Estimates, from a fitted model

For each compound: ML-estimated thermal conductivity [W m⁻¹ K⁻¹]; ML-estimated Debye temperature [K]; ML-estimated highest zone-center phonon frequency [cm⁻¹]
PrMn2IO9, 2.35 413 815
MgAlO3, 16.2 902 716
cesium aluminum telluride CsAlTe2, 1.03 115 355
Bi8SbCuBr9, 0.360 124 187
iron palladium arsenide Fe6Pd16As7, 5.7 229 237
LiI0.9Br0.1O3 [#173], 0.98 290 813
cerium nitride Ce3N4, 4.56 374 641
Sn0.95Se0.25S0.75, 1.10 211 270